| compound | space group | theory | predicted E_gap [eV] |
|---|---|---|---|
| V4Tl3Y4KO2 | P2_1/m | ML-HSE06 hybrid DFT | 0.00 |
| Ba2EuH7 | P21/c | ML-HSE06 hybrid DFT | 1.96 |